Q: What does ML-HSE06 give for Mo2O8SbTl (Pnma, orthorhombic)?
A: The predicted band gap is 3.98 eV.

Task: estimate the ML-HSE06 result for AgCs3Cu2F9 (F-43m, cubic).
Answer: predicted band gap 0.09 eV

Task: estimate the ML-HSE06 result for C18H14BrNO2S (P-1).
Answer: predicted band gap 3.65 eV

Q: What does ML-HSEsol give for AlCs2FO12Sb4 (R-3, rhombohedral)?
A: The predicted band gap is 4.18 eV.

Task: estimate the ML-HSEsol result for BaCdMgSb2 (Pnma, orthorhombic).
Answer: predicted band gap 0.74 eV

Task: estimate the ML-HSE06 result for Ag2O5RuSc (P2/c, monoclinic).
Answer: predicted band gap 1.91 eV

Q: What does ML-HSE06 give for Au2F8Sr (P4/nnc, tetragonal)?
A: The predicted band gap is 4.44 eV.

Q: What does ML-HSE06 give for BaCs2EuF2S2 (P4mm, tetragonal)?
A: The predicted band gap is 2.20 eV.

Task: estimate the ML-G0W0 with spin-orbit coupling result for Mg4CdSi2As10 (P1).
Answer: predicted band gap 1.66 eV

Task: estimate the ML-HSE06 result for F6FrNb (P4_2/mcm, tetragonal).
Answer: predicted band gap 7.63 eV

Q: What does ML-HSE06 give for SeSi4 (Immm, orthorhombic)?
A: The predicted band gap is 0.59 eV.

Task: estimate the ML-HSE06 result for Br3RbTl2 (P-1, triclinic).
Answer: predicted band gap 3.66 eV